Estimates for ideal, clean interfaces

1. P63/mmc Re(0001) on P63/mmc La(0001): estimated r²SCAN+rVV10 work of separation 3.3 J/m²
2. AlGaN2(010) [wurtzite (10-10)] with a RbSmO2(10-14) overlayer: estimated r²SCAN+rVV10 work of separation 1.17 J/m²
3. TaAs2(20-1) with an In(101) overlayer: estimated r²SCAN+rVV10 work of separation 1.44 J/m²
4. Pa-3 PdAs2(110) on Pm-3m UO3(110): estimated r²SCAN+rVV10 (remark: this method failed a lab check: work of separation) work of separation 1 J/m²
5. V3Sn(111) with an A15 W(111) overlayer: estimated r²SCAN+rVV10 work of separation 6.25 J/m²
6. InTe(111) with a TaAs(103) overlayer: estimated r²SCAN+rVV10 work of separation 1.1 J/m²
7. Ni2Si(100) with a CoGe(100) overlayer: estimated r²SCAN+rVV10 work of separation 3.41 J/m²
8. PbSb2O6(11-20) with a HoHg(110) overlayer: estimated r²SCAN+rVV10 (remark: this method failed a lab check: work of separation) work of separation 3.56 J/m²